Approximate values from a learned model for real and hypothetical materials (not simulated directly).

ML-r²SCAN+rVV10, against HSE06's band edges run on WS2 (space group P63/mmc), V on W's site finished: ionization energy of the deepest defect level, measured from the nearer band edge = 0.216 eV
ML-r²SCAN, against HSE06's band edges run on ZnBeS₂ (space group R3m), ruthenium substitutional on sulfur finished: ionization energy of the deepest defect level, measured from the nearer band edge = 1.61 eV